Estimated by a model fitted to DFT

cubic BaO (100) deposited on rhombohedral CuRhO2 (01-12)
functional: surrogate r2SCAN+rVV10
work per unit area to separate the interface into two free surfaces: 1.06 J m⁻²

β-Mo2N (101) deposited on hexagonal CrSi2 (10-10)
functional: surrogate r2SCAN+rVV10
remark: this method failed a lab check: work of separation
work per unit area to separate the interface into two free surfaces: 5.37 J m⁻²

γ′-Cu3Al (100) deposited on tetragonal CoPt (100)
functional: surrogate r2SCAN+rVV10
work per unit area to separate the interface into two free surfaces: 3.65 J m⁻²

Fm-3m Ni(111) on Fm-3m NiO(100)
functional: surrogate r2SCAN+rVV10
remark: this method failed a lab check: work of separation
work per unit area to separate the interface into two free surfaces: 1.33 J m⁻²

Pnma CoB(210) on Fm-3m Mg2Sn(110)
functional: surrogate r2SCAN+rVV10
remark: this method failed a lab check: work of separation
work per unit area to separate the interface into two free surfaces: 2.16 J m⁻²

rock-salt ThP (100) deposited on orthorhombic V2B3 (111)
functional: surrogate r2SCAN+rVV10
work per unit area to separate the interface into two free surfaces: 2.27 J m⁻²

Pm-3m ScRh3(100) on I4/mmm TiAl3(001)
functional: surrogate r2SCAN+rVV10
work per unit area to separate the interface into two free surfaces: 6.31 J m⁻²

rhombohedral RbLuSe2 (11-20) deposited on rhombohedral RbHoS2 (11-20)
functional: surrogate r2SCAN+rVV10
work per unit area to separate the interface into two free surfaces: 0.54 J m⁻²